Surrogate-model predictions (not simulated directly):

* La2AgC (No. 63): ML-r²SCAN room-temperature resistivity 104 μΩ·cm
* hafnium monoboride (No. 62): ML-r²SCAN room-temperature resistivity 18.3 μΩ·cm
* Mg2Ge3 (No. 47): ML-r²SCAN room-temperature resistivity 20.6 μΩ·cm
* TiCu4Ag4Sn3 (F-43m): ML-r²SCAN room-temperature resistivity 32.9 μΩ·cm
* Sc12Ga2Co6Sn4Ge3 (No. 11): ML-r²SCAN room-temperature resistivity 142 μΩ·cm
* Rh2VIn (No. 139): ML-r²SCAN room-temperature resistivity 45.8 μΩ·cm
* TaCrMnC2P (P63mc): ML-r²SCAN room-temperature resistivity 72 μΩ·cm
* Hf4Sc2Ni6B13P2 (R3m): ML-PBEsol room-temperature resistivity 33.4 μΩ·cm
* Sb3Pt5Au10 (No. 123): ML-PBEsol room-temperature resistivity 22.5 μΩ·cm
* Sc3ZrH4S2 (P3m1): ML-r²SCAN room-temperature resistivity 33.1 μΩ·cm
* BaZn3As3 (No. 131): ML-r²SCAN room-temperature resistivity 62 μΩ·cm
* La7Si5 (C2/m): ML-r²SCAN room-temperature resistivity 250 μΩ·cm
* K2PuHfTe4 (No. 10): ML-PBEsol room-temperature resistivity 126 μΩ·cm
* Sc3Sb2 (No. 123): ML-r²SCAN room-temperature resistivity 50 μΩ·cm
* VAsTe (Immm): ML-r²SCAN room-temperature resistivity 80 μΩ·cm
* Tb2Ir3P5 (No. 72): ML-r²SCAN room-temperature resistivity 82 μΩ·cm
* La3ON (No. 148): ML-r²SCAN room-temperature resistivity 97 μΩ·cm
* Cr7Si (No. 139): ML-r²SCAN room-temperature resistivity 43.8 μΩ·cm
* LiPtGa2 (No. 225): ML-PBEsol room-temperature resistivity 10.8 μΩ·cm
* LiSrCo2Ge2 (No. 166): ML-r²SCAN room-temperature resistivity 27.8 μΩ·cm
* CoTa3Bi8 (P2/m): ML-r²SCAN room-temperature resistivity 70 μΩ·cm
* ThPtAl (No. 189): ML-r²SCAN room-temperature resistivity 40.6 μΩ·cm
* N4B3Te (Cmmm): ML-r²SCAN room-temperature resistivity 17.8 μΩ·cm
* Ca2CuZn6 (No. 164): ML-r²SCAN room-temperature resistivity 20.7 μΩ·cm